A fitted model's guesses

Cu2MgGeTe2S2 [C2] by ML-r²SCAN → ε_0 − ε_∞ 2.2
Nb2BiSe2O4 [Cm] by ML-r2SCAN+rVV10 → longitudinal speed of sound 3.8 km s⁻¹
LiMnScF6 [Pmn21] by ML-r2SCAN+U shifted to the HSE06 gap → n(589 nm) 1.5
KSc3Hf2N6 [P6_3/mmc] by ML-r²SCAN → estimated E_g (direct) 2.1 eV
iridium(111) on MoSi-terminated pentamolybdenum trisilicide (110) by ML-r2SCAN+rVV10 → interfacial separation 1.9 angstrom
RbBaSrBe4AsO9 [P-1] by ML-r²SCAN → electron effective mass along c 0.6 m₀
Mg2LuNbSe6 [R3] by ML-r2SCAN+U and HSE06 → maximum thickness-shear electromechanical coupling coefficient k² 2 %
K6ZnSe4 [P6_3mc] by ML-r2SCAN+rVV10 → ΔE_f with SOC -1.3 eV per atom